Approximate values from a learned model for possibly hypothetical materials (not calculations).

When the amorphous SiO₂/HfO₂ interface modified by an oxide layer of 75 at.% Al and 25 at.% Sm on a cation basis is calculated with ML-DFT (r2SCAN) (remark: a learned potential made the glass; this method failed a lab check; the HfO2 is largely crystalline), the change in threshold voltage is -0.081 V.

We ran ML-DFT (r2SCAN) on the amorphous SiO₂/HfO₂ interface modified by an oxide layer of 50 at.% Sm and 50 at.% Ta on a cation basis (remark: a learned potential made the glass; this method failed a lab check; the HfO2 is largely crystalline) and found that its change in threshold voltage is -0.246 V.

When zinc sulfide (110) contacted by titanium hydride is calculated with ML-r2SCAN with HSE06 band edges (remark: this method failed a lab check), the electron barrier height is 1.21 eV.

When amorphous 48.7Al₂O₃-28.3Na₂O-23TiO₂ (mol%) is calculated with ML-DFT (r2SCAN) (remark: a learned potential made the glass), the static relative permittivity is 8.6.

We ran an ML model of a dielectric-dependent hybrid + SOC on Ca₀.₅Pb₀.₅HfO₃/PbHf₀.₂₅Ti₀.₇₅O₃ grown on Y₀.₅Bi₀.₅Sc₀.₇₅Lu₀.₂₅O₃(001) (remark: this method failed a lab check) and found that its valence band offset (first layer relative to the second layer) is 0.05 eV.

When amorphous As51Y49 oxynitride with 30% N is calculated with ML-DFT (r2SCAN) (remark: a learned potential made the glass), the energy of formation is -2.31 eV/atom.

When CuZn(110) bonded to nickel germanide (011) is calculated with ML-r2SCAN+rVV10 (remark: this method failed a lab check), the interface separation energy is 2.27 J m-2.

We ran ML-r2SCAN+rVV10 on tetragonal H₃₀C₂₈N₄O₇ [P4₂/mmc] and found that its estimated band gap Eg is 2.39 eV.